Estimates, from a fitted model

ML-estimated lattice thermal conductivity [W/(m K)]
FeSn3, 1.90
Mn2.95Fe0.05B4, 41.4
CuFe0.8Pt0.2S2, 5.9
K9SrAgSb4, 0.52
RbBaGaS3, 1.08
HgSb2Te, 0.73
Sm2Lu3Cl3O6, 3.75
Ce0.91Ru4Sb11.4912As0.4788, 1.77
Sr4Ag3Cu2Sb3As2, 1.26
EuMn2Bi2, 2.85
KMnS2, 2.23
IrSb2Te, 4.04
Ga0.8In0.2P, 39.8
Hf0.0648Ta0.7452IrHg, 3.42
VGa3, 6.9
NaPO2, 2.79
DySb2Te, 2.09
KReS2, 2.38
CuBiSiO (P4/nmm), 3.70
ZnSn0.7Ge0.3Sb2, 3.86
SiInSe3, 2.01
Gd2Cu0.01Te2.7Se0.3, 1.29
DyHoO, 6.9
Ta0.486La0.324CoSb, 2.93
ZrPdBi, 2.42
Sr0.893Ca0.047Fe4As12.08, 3.67
Nb0.81Co0.5Ni0.5Sb, 3.33
EuCrSb3, 1.80
BaIn3Ag5Te8, 0.353
Ba3GeTe4 (P4/mmm), 0.94
BaTi3As4, 4.52